Estimated by a model fitted to DFT

Within ML-predicted r2SCAN, the interstitial C atom [0] in Si3N4 (β-phase) is found to have a rate-limiting migration barrier of 1.14 eV.

Within ML-r2SCAN, Br migration by the vacancy mechanism in In2O3 [Ia-3] (bixbyite, on O's site, paired with a vacancy of O, charge +3) is found to have an activation energy for migration of 2.1 eV.

Within estimated r2SCAN, the interstitial W atom in the 0 charge state in hafnon, HfSiO4 is found to have a rate-limiting migration barrier of 1.02 eV.

Within ML-estimated HSE06, cadmium at a hafnium site next to hafnium on the oxygen site in monoclinic HfO2 [P21/c] is found to have a defect-pair binding energy for Cd_Hf(-2) + Hf_O(+6) → Cd_Hf–Hf_O(+4) of 3.92 eV.

The Y_B-Zr_B pair in cubic BN was studied in ML-HSE06, where its pair binding energy at total charge +2 equals 0.22 eV.

The C-on-La substitution paired with the O monovacancy at nearest-neighbour distance in rhombohedral LaAlO3 was studied in ML-HSE06, where its binding energy (attraction positive) for C_La(-1) + v_O(0) → C_La–v_O(-1) equals 1.31 eV.

Within ML-estimated HSE06, the nearest-neighbour configuration of the As_O substitutional defect and Zn at a site normally held by Sc in cubic Sc2O3 [Ia-3] is found to have a fixed-charge binding energy (q = -1) of 1.1 eV.

The 0 state of the interstitial Fe atom in θ-Al2O3 was studied in ML-estimated r2SCAN, where its migration barrier equals 0.15 eV.

The nearest-neighbour configuration of Ge at a site normally held by Al and Nb occupying one Al site in 2H-AlN was studied in ML-estimated HSE06 (remark: shallow levels aren't counted), where its transition level for +1/0 relative to the VBM equals 4.3 eV.

A single C interstitial in the first coordination shell of Br occupying one Te site in sphalerite-type CdTe was studied in surrogate HSE06, where its binding energy when E_F lies at mid-gap equals 0.49 eV.

One B atom in place of a host C atom and Si at a site normally held by C on neighbouring sites in C [Fd-3m] was studied in ML-HSE06, where its binding energy (positive if they attract) (between neutral defects) equals 0.29 eV.

Si on W's site next to Ti on W's site in bulk 2H-WSe2 was studied in surrogate HSE06 (remark: shallow levels aren't counted), where its transition level above valence band (-2/-3) equals 1.32 eV.

The 1NN complex of an interstitial N atom with substitutional P on the Ge site in germanium was studied in ML-predicted HSE06, where its binding energy (positive if they attract) (P_Ge(+1) + N_i(-1) → P_Ge–N_i(0)) equals 0.91 eV.

Substitutional Cl on the Se sublattice next to interstitial Cu in zinc-blende ZnSe [F-43m] was studied in ML-estimated HSE06 (remark: shallow levels aren't counted), where its E(+2/0) − E_VBM equals 1.8 eV.

Within ML-estimated HSE06, the 1NN complex of Cu occupying one Ga site with the Cd_Ga substitutional defect in alpha-GaN (remark: shallow levels aren't counted) is found to have a ε(-1/-2) referenced to the valence band edge of 1.17 eV.

An As_In substitution paired with Mo in place of one In atom in zinc-blende InP was studied in ML-HSE06, where its binding energy (positive if they attract) (between neutral defects) equals 0.33 eV.

Within surrogate HSE06, Se on the Si site paired with an O atom at an interstitial site in SiGe, ordered as zinc blende (the real alloy is random) (remark: shallow levels aren't counted) is found to have a location of ε(+1/0) above the valence band edge of 0.66 eV.

The F_O-S_O complex in hexagonal La2O3 [P-3m1] was studied in estimated HSE06, where its binding energy in the neutral charge state equals 0.22 eV.

Interstitial Li and F at a site normally held by O on neighbouring sites in α-quartz SiO2 [P3221] was studied in ML-estimated HSE06, where its energy lowering upon pairing, F_O(-1) + Li_i(-1) → F_O–Li_i(-2) equals -0.03 eV.

Within estimated HSE06, In at a site normally held by Ge paired with substitutional Nb on the Ge site at nearest-neighbour distance in quartz-type GeO2 is found to have a neutral-state association energy of 4.32 eV.

La on Ga's site next to Ta on Ga's site in zinc-blende GaP [F-43m] was studied in ML-estimated HSE06 (remark: shallow levels aren't counted), where its E_C − ε(+1/0) equals 0.92 eV.

Within ML-estimated HSE06, Co on Si's site next to Si on C's site in 4H-SiC is found to have a binding energy of the neutral pair of 1.19 eV.

Within ML-predicted HSE06, the nearest-neighbour pair of the Zr vacancy and the Na_i defect in HfZrO4 [Pc] (an ordered alloy) (remark: shallow levels aren't counted) is found to have a +1/0 thermodynamic level (from VBM) of 1.34 eV.

Within estimated HSE06, the 1NN complex of Y on the Be sublattice with the Na_Be substitutional defect in wurtzite BeO [P63mc] is found to have a complex binding energy for total charge 0 of 0.79 eV.

Within ML-estimated HSE06, the nearest-neighbour configuration of a vacancy left by a missing O atom and a single O vacancy in MgO [Fm-3m] is found to have a fixed-charge binding energy (q = +2) of -0.28 eV.

Within surrogate HSE06, an extra F atom between lattice sites and one P atom in place of a host O atom side by side in monoclinic ZrO2 (remark: shallow levels aren't counted) is found to have a +4/+2 thermodynamic level (from VBM) of 2.36 eV.

As substituting for O and Sb occupying one Sn site on neighbouring sites in tetragonal rutile SnO2 was studied in ML-HSE06, where its binding energy of the +2 complex equals -0.16 eV.

Within surrogate HSE06, Ag on Zn's site next to C on O's site in wurtzite ZnO [P63mc] is found to have a binding energy of the pair in charge state +1 of 2.14 eV.

Within ML-estimated r2SCAN, interstitially diffusing S with charge +2 in ZrSiO4 (zircon-type) is found to have a kinetic barrier to long-range diffusion of 1.4 eV.

Within estimated HSE06, Ti occupying one Zn site with the S vacancy as its nearest neighbour in zinc-blende ZnS (remark: shallow levels aren't counted) is found to have a 0/-1 ionization level above the VBM of 2.73 eV.

Substitutional In on the Ga site with an interstitial Cl atom as its nearest neighbour in monoclinic Ga2O3 was studied in ML-predicted HSE06 (remark: shallow levels aren't counted), where its depth of the +1/0 level below the CBM equals 1.49 eV.

Within ML-estimated HSE06, the 1NN complex of an interstitial Cu atom with the Ag_Ga substitutional defect in CuAu-I ordered InGaAs2 [P-4m2] (an ordered alloy) is found to have a binding energy for all-neutral constituents of 1.06 eV.